Learned estimates of DFT results for known or invented materials (not first-principles results):

ML-r2SCAN meta-GGA run on GaO(NH2) [Pmm2], (011) surface finished: adsorption energy of NH3 by r2SCAN = -1.2 eV
ML-r2SCAN meta-GGA run on LaScSi6Ir12 [P-4m2] finished: bulk modulus = 249 GPa
ML-r²SCAN+rVV10 with HSE06 band edges run on Pd(111) on top of 4H-type SiC(11−20) finished: electron barrier = 1.8 eV
ML-r2SCAN meta-GGA run on sodalite-type Al6Sr4O12Te, temperature: 300 finished: mean lattice thermal conductivity with one isotope of each element at 300 K by the Boltzmann equation in r2SCAN = 1.7 W/(m K)